# Neural-network predictions for known or invented materials (not first-principles results)

When N incorporated on the O sublattice (N_O) in zinc molybdenum oxide Zn3Mo2O9 (P2_1/m) (optimal growth conditions for forming the defect) is calculated with ML-r2SCAN with HSE06 band edges (remark: further charges may be stable), the defect formation energy at mid-gap is 3.0 eV. When a Se interstitial (Se_i) in calcium selenide CaSe (R3) (optimal growth conditions for forming the defect) is calculated with ML-r2SCAN+rVV10 with HSE06 band edges (remark: further charges may be stable), the defect formation energy at mid-gap is 1.3 eV. When Mn incorporated on the Ga sublattice (Mn_Ga) in silver cadmium gallium telluride AgCd2GaTe4 (P2_1) (optimal growth conditions for forming the defect) is calculated with ML-r2SCAN with HSE06 band edges (remark: further charges may be stable), the defect formation energy at mid-gap is 0.2 eV. When the Cu interstitial (Cu_i) in barium telluride BaTe3 (P-42_1m) is calculated with an ML model of the study of a defect (r2SCAN, against HSE06's band edges) (remark: further charges may be stable), the energy of formation of the defect with the Fermi energy at the gap centre, in the growth limit that favours it is 0.7 eV. We ran ML-r2SCAN with HSE06 band edges on a S interstitial (S_i) in bismuth tin sulfide Bi4SnS7 (Cm) (optimal growth conditions for forming the defect) (remark: further charges may be stable) and found that its defect formation energy at mid-gap is 1.0 eV. When Zn incorporated on the Ga sublattice (Zn_Ga) in Sr2GaAsSe5 (Cmc2_1) (optimal growth conditions for forming the defect) is calculated with ML-r2SCAN+rVV10 with HSE06 band edges (remark: further charges may be stable), the defect formation energy at mid-gap is 0.0 eV. We ran an ML model of the study of a defect (r2SCAN+rVV10, against HSE06's band edges) on the Rh interstitial (Rh_i) in In2IBr (Amm2) (remark: further charges may be stable) and found that its energy of formation of the defect with the Fermi energy at the gap centre, in the growth limit that favours it is 1.7 eV. We ran ML-r2SCAN+rVV10 with HSE06 band edges on Cl on O's site in AuThO3·H2O (Pnma) (in the growth that favours it most) (remark: further charges may be stable) and found that its defect formation energy at mid-gap is 2.4 eV. When Br on Se's site in In6Se7 (P21/m) (in the growth that favours it most) is calculated with ML-r2SCAN+rVV10 with HSE06 band edges (remark: further charges may be stable), the defect formation energy at mid-gap is 0.2 eV. We ran ML-r2SCAN with HSE06 band edges on a vacant Ag site (Va_Ag) in SrAl3AgTe5S (Cc) (optimal growth conditions for forming the defect) (remark: further charges may be stable) and found that its defect formation energy at mid-gap is 0.0 eV. When Ni incorporated on the Be sublattice (Ni_Be) in zinc beryllium selenide Zn3BeSe4 (P-43m) (optimal growth conditions for forming the defect) is calculated with ML-r2SCAN with HSE06 band edges (remark: further charges may be stable), the defect formation energy at mid-gap is 0.4 eV. When Cl incorporated on the O sublattice (Cl_O) in lanthanum lutetium oxide LaLuO3 (Pnma) (optimal growth conditions for forming the defect) is calculated with ML-r2SCAN with HSE06 band edges (remark: further charges may be stable), the defect formation energy at mid-gap is 1.1 eV. We ran ML-r2SCAN with HSE06 band edges on interstitial Mg in Ba3SiO5 (I4/mcm) (in the growth that favours it most) (remark: further charges may be stable) and found that its defect formation energy at mid-gap is 2.7 eV. We ran ML-r2SCAN with HSE06 band edges on Mg incorporated on the Al sublattice (Mg_Al) in ZnAlAsSe (R3m) (optimal growth conditions for forming the defect) (remark: further charges may be stable) and found that its defect formation energy at mid-gap is 0.8 eV. When F incorporated on the Se sublattice (F_Se) in GeSeS (P2_1/c) (optimal growth conditions for forming the defect) is calculated with ML-r2SCAN+rVV10 with HSE06 band edges (remark: further charges may be stable), the defect formation energy at mid-gap is 1.3 eV. We ran ML-r2SCAN with HSE06 band edges on a vacant Ga site (Va_Ga) in luzonite-type Ga3InAs4 (optimal growth conditions for forming the defect) (remark: further charges may be stable) and found that its defect formation energy at mid-gap is 2.5 eV. We ran ML-r2SCAN+rVV10 with HSE06 band edges on a vacant Na site (Va_Na) in Na2Rh2GeSe6 (C2/m) (optimal growth conditions for forming the defect) (remark: further charges may be stable) and found that its defect formation energy at mid-gap is 0.2 eV. We ran ML-r2SCAN with HSE06 band edges on a vacant Se site (Va_Se) in rhodium erbium silver selenide RhErAg2Se4 (Pmn2_1) (optimal growth conditions for forming the defect) (remark: further charges may be stable) and found that its defect formation energy at mid-gap is 1.8 eV. When Sb incorporated on the Sc sublattice (Sb_Sc) in scandium vanadium oxide ScVO4 (I4_1/amd) (optimal growth conditions for forming the defect) is calculated with ML-r2SCAN with HSE06 band edges (remark: further charges may be stable), the defect formation energy at mid-gap is 0.2 eV. When Se on O's site in Ba2Be4Se3O3 (P4/nmm) (in the growth that favours it most) is calculated with ML-r2SCAN+rVV10 with HSE06 band edges (remark: further charges may be stable), the defect formation energy at mid-gap is 2.5 eV. When Si incorporated on the B sublattice (Si_B) in PbB2O3F2 (P31m) (optimal growth conditions for forming the defect) is calculated with ML-r2SCAN with HSE06 band edges (remark: further charges may be stable), the defect formation energy at mid-gap is 1.3 eV. We ran an ML model of the study of a defect (r2SCAN, against HSE06's band edges) on the H interstitial (H_i) in HgGa2SiAs4 (I-4) (remark: further charges may be stable) and found that its energy of formation of the defect with the Fermi energy at the gap centre, in the growth limit that favours it is 1.6 eV. We ran ML-r2SCAN with HSE06 band edges on the H interstitial (H_i) in ScAsO4 (I4_1/amd) (optimal growth conditions for forming the defect) (remark: further charges may be stable) and found that its defect formation energy at mid-gap is 0.9 eV. When Y on Ac's site in Ac2O3 (Ia-3) (in the growth that favours it most) is calculated with ML-r2SCAN with HSE06 band edges (remark: further charges may be stable), the defect formation energy at mid-gap is 0.2 eV. We ran ML-r2SCAN+rVV10 with HSE06 band edges on Pb on As's site in Be2ZnCdGe4As8 (C2/c) (in the growth that favours it most) (remark: further charges may be stable) and found that its defect formation energy at mid-gap is 1.4 eV. We ran an ML model of the study of a defect (r2SCAN, against HSE06's band edges) on Nb on Ti's site in Bi6Ti3WO18 (P1) (remark: further charges may be stable) and found that its energy of formation of the defect with the Fermi energy at the gap centre, in the growth limit that favours it is 0.0 eV. We ran ML-r2SCAN with HSE06 band edges on a Ga-on-Ca antisite (Ga_Ca) in CaGa2Ge2O8 (P-1) (optimal growth conditions for forming the defect) (remark: further charges may be stable) and found that its defect formation energy at mid-gap is 1.6 eV. When interstitial Cl in Ca2BiI (R-3m) is calculated with an ML model of the study of a defect (r2SCAN+rVV10, against HSE06's band edges) (remark: further charges may be stable), the energy of formation of the defect with the Fermi energy at the gap centre, in the growth limit that favours it is 1.5 eV. We ran an ML model of the study of a defect (r2SCAN, against HSE06's band edges) on interstitial Ga in RuSi (P213) (remark: further charges may be stable) and found that its energy of formation of the defect with the Fermi energy at the gap centre, in the growth limit that favours it is 5.5 eV. We ran ML-r2SCAN with HSE06 band edges on Ge on O's site in In2O3 (Pbcn) (in the growth that favours it most) (remark: further charges may be stable) and found that its defect formation energy at mid-gap is 1.2 eV. We ran an ML model of the study of a defect (r2SCAN, against HSE06's band edges) on interstitial S in MgGeO3 (Cmcm) (remark: further charges may be stable) and found that its energy of formation of the defect with the Fermi energy at the gap centre, in the growth limit that favours it is 5.7 eV. We ran ML-r2SCAN with HSE06 band edges on a Nb interstitial (Nb_i) in potassium niobium oxide K3NbO4 (C2/c) (optimal growth conditions for forming the defect) (remark: further charges may be stable) and found that its defect formation energy at mid-gap is 2.0 eV.